Estimated by a model fitted to DFT

We ran surrogate HSE06 on the nearest-neighbour pair of the Al-on-W substitution and one C atom in place of a host S atom in bulk 2H-WS2 and found that its defect-pair binding energy for Al_W(-1) + C_S(0) → Al_W–C_S(-1) is 0.35 eV. We ran ML-estimated HSE06 on Fe in place of one Hf atom paired with a N_O substitution in HfO2 (Pca21) and found that its pair binding energy (Fe_Hf(-1) + N_O(0) → Fe_Hf–N_O(-1)) is 0.47 eV. When a nearest-neighbor pair of a nitrogen atom at an interstitial site and platinum on the silicon site in silicon is calculated with ML-HSE06, the binding energy when E_F lies at the valence band's top is 0.87 eV. We ran surrogate HSE06 on a complex of Ge on the Ga site and P on the Ga site in wurtzite GaN and found that its binding energy in the neutral charge state is 0.27 eV.